Estimates, from a fitted model

For each compound: ML-estimated polycrystalline Poisson's ratio; ML-estimated Debye temperature [K]; ML-estimated temperature of fusion [K]; ML-estimated Young's modulus [GPa]
B0.05Mn0.95 0.23 461 1484 210
NdB2 0.18 557 2195 260
Cr2C 0.22 662 1942 330
CaNd2Ga2O7 0.28 480 1889 180
TaSbGa 0.24 318 1593 200
Ti2Zr3C2Ga3 0.22 473 2021 230
Li2HgSnSe4 0.32 192 978 35
Ce2Mn3Cu9Sb7 0.30 244 1155 90
Y0.42Er0.58Fe2 0.28 318 1516 130
MoHf4ON4 0.29 423 2671 330
hexagonal Ti3Si0.55Ge0.45C2 (space group P63/mmc, #194) 0.20 736 2456 320
Ti2Si 0.22 591 2399 250
NaAlS2 0.31 315 1269 40
La2Al2Pd7 0.33 271 1554 130
pyrochlore Y2Zr2O7 0.27 579 2528 230
V8Ni2C9O 0.26 699 2088 320
YNb3W24 0.30 349 3007 330
Rh3BC3 0.35 434 1500 200
Zr3SiC2 0.21 595 2744 300
C3NSc2Ti2 0.19 812 2705 370
Mo0.95W0.05 0.30 450 2808 340
Y2SrGa2O7 0.29 497 1933 180
tetragonal Sc2SrAl2O7 (space group I4/mmm, #139) 0.25 695 2091 270
MoV 0.36 404 2358 200
In(MnSi)6 (space group P6/mmm) 0.24 584 1489 260
Eu7Ho2O13 0.27 360 2460 150
Fe4Co 0.29 450 1668 210
Ga4C3 0.23 522 1389 220
BaCa4Ni2N4 0.28 344 1460 90
LuCo4B4 0.27 568 1889 310
Ti3AlSiN 0.21 656 2096 280
La3TaO7 0.27 404 2482 180